# Surrogate-model predictions for real and hypothetical materials (not calculations)

Formula	Space group	Method	C44 [GPa]
MgHgZn2S4	I-42m	ML-r2SCAN+rVV10	34.5
MgMnW₃N₅	#8	ML-DFT-r2SCAN	148.3
Ca₄Rh₃Al	#14	ML-DFT-r2SCAN	26.0
Sc₃Al₂B₂	#65	ML-DFT-r2SCAN	117.3